Estimated by a model fitted to DFT

Fm-3m Ba2MgWO6(100) on Fd-3m Si(110) was studied in ML-predicted r2SCAN+rVV10, where its W_sep equals 1.67 J m-2. Within ML-predicted r2SCAN+rVV10, TiSi₂(001) (Cmcm) on top of Sr₂Sn(001) (Pnma) (remark: this method failed a lab check: work of separation) is found to have a W_sep of 1.12 J m-2. Within ML-predicted r2SCAN+rVV10, GaO₂H(100) (Pnma) on top of Li₃Sb(100) (Fm3̄m) is found to have a W_sep of 0.78 J m-2. Within ML-predicted r2SCAN+rVV10, NbC(100) (Fm3̄m) on top of Pd(110) (Fm3̄m) is found to have a W_sep of 2.97 J m-2. Within ML-predicted r2SCAN+rVV10, Pm-3n W(110) on R-3m KBiS2(10-14) (remark: this method failed a lab check: work of separation) is found to have a W_sep of 2.96 J m-2. R-3m HgIn(10-14) on Fd-3m Si(100) was studied in ML-predicted r2SCAN+rVV10 (remark: this method failed a lab check: work of separation), where its W_sep equals 2.1 J m-2. TiH₂(112) (I4/mmm) on top of MoTe₂(0001) (P6₃/mmc) was studied in ML-predicted r2SCAN+rVV10 (remark: this method failed a lab check: work of separation), where its W_sep equals 0.96 J m-2. ZrTe(101̄0) (P6̄m2) on top of Na(100) (Im3̄m) was studied in ML-predicted r2SCAN+rVV10, where its W_sep equals 0.66 J m-2. P6/mmm NbB2(10-11) on I4/mmm ZrH2(101) was studied in ML-predicted r2SCAN+rVV10, where its W_sep equals 2.79 J m-2. LaRh₂(111) (Fd3̄m) on top of ZrNi₃(0001) (P6₃/mmc) was studied in ML-predicted r2SCAN+rVV10, where its W_sep equals 3.5 J m-2. WN(0001) (P6̄m2) on top of MoN(112̄0) (P6₃mc) was studied in ML-predicted r2SCAN+rVV10, where its W_sep equals 5.05 J m-2. Within ML-predicted r2SCAN+rVV10, Cmcm Zr3AlN(001) on P-3m1 Sc2C(0001) is found to have a W_sep of 2.6 J m-2. Within ML-predicted r2SCAN+rVV10, Ni(001) bonded to B-ended TiB₂(0001) (remark: this method has passed no lab check, and failed one on pairs that react) is found to have a W_sep of 5.67 J m-2. Within ML-predicted r2SCAN+rVV10, BAs(110) (F4̄3m) on top of BaBiO₃(101̄) (C2/m) is found to have a W_sep of 2.1 J m-2. Within ML-predicted r2SCAN+rVV10, Si₃N₄(101̄0) (P31c) on top of LaAlO₃(011̄2) (R3̄c) is found to have a W_sep of 2.87 J m-2. Within ML-predicted r2SCAN+rVV10, YSi₂(112̄0) (P6/mmm) on top of Mo₂C(101) (Pbcn) is found to have a W_sep of 3.42 J m-2. Within ML-predicted r2SCAN+rVV10, Ti₅Te₄(100) (I4/m) on top of Nb₃Ge(110) (Pm3̄n) is found to have a W_sep of 1.74 J m-2. Within ML-predicted r2SCAN+rVV10, Ir₃Si(101) (I4/mcm) on top of Nd₂O₂S(0001) (P3̄m1) (remark: this method failed a lab check: work of separation) is found to have a W_sep of 1.64 J m-2. Within ML-predicted r2SCAN+rVV10, Ga₂O₃(100) (C2/m) on top of ThO₂(110) (Fm3̄m) is found to have a W_sep of 1.21 J m-2. Within ML-predicted r2SCAN+rVV10, P21/m Ta2Se3(10-1) on Fm-3m Fe3Si(110) is found to have a W_sep of 1.37 J m-2. Within ML-predicted r2SCAN+rVV10, LaZn₅(0001) (P6/mmm) on top of VH₂(111) (Fm3̄m) is found to have a W_sep of 1.99 J m-2. Mg(0001) on B-ended MgB2(10−14) (aluminium diboride structure) was studied in ML-predicted r2SCAN+rVV10 (remark: this method has passed no lab check, and failed one on pairs that react), where its W_sep equals 1.58 J m-2. P63/mcm Zr5Si3(10-10) on P4/mmm FePt(001) was studied in ML-predicted r2SCAN+rVV10, where its W_sep equals 4.87 J m-2. Within ML-predicted r2SCAN+rVV10, Im-3m Na(100) on Pm-3m LaPd3(100) is found to have a W_sep of 1.76 J m-2.